Sm3O4F (R-3m) was studied in ML-PBEsol, where its formation energy per atom equals -3.60 eV atom⁻¹.
Within ML-r²SCAN+rVV10, a (10-1) slab of ScBaSe3 (C2/m) is found to have an ionization potential (IP) of 4.92 eV.
Within ML-r²SCAN+rVV10, a-W–Al–O–N (21.8 at.% W, 12.3 at.% Al, 29.6 at.% O and 36.2 at.% N) (remark: a learned potential made the glass) is found to have a formation energy per atom of -1.60 eV atom⁻¹.
Within ML-HSE06, NbGaBa4O8 (Pmmm) is found to have a formation energy per atom of -2.73 eV atom⁻¹.